Surrogate-model predictions

| Formula | Method | Remark | Ideal work of separation (W_sep) [J/m2] |
|---|---|---|---|
| Fm-3m Ni(111) on P-3m1 Li2CeP2(0001) | surrogate r2SCAN+rVV10 | this method failed a lab check: work of separation | 2.08 |
| Mo₂GaC(0001) covered by MnPd(110) | surrogate r2SCAN+rVV10 | - | 4.18 |
| NiTiO₃(0001) covered by RbSmSe₂(0001) | surrogate r2SCAN+rVV10 | - | 0.74 |
| ZnGa₂O₄(111) covered by PrMg₂(111) | surrogate r2SCAN+rVV10 | this method failed a lab check: work of separation | 3.32 |